| crystal | functional | remark | Young's modulus [GPa] |
|---|---|---|---|
| a-BON (46.9 at.% B, 18.6 at.% O and 34.5 at.% N) | ML-r2SCAN+rVV10 | a learned potential made the glass | 116 |